Machine-learning estimates, not calculations

Calculations on Hfᵢ diffusion in SiC (P6₃mc) (4H, doubly positive) with ML-r2SCAN meta-GGA yield a migration barrier of 2.34 eV.